Surrogate-model predictions

ML-HSE run on monoclinic HfO2, nearest-neighbor Hf_i–N_O pair (remark: shallow levels aren't counted) finished: E_CBM - E(+3/+2) = 1.86 eV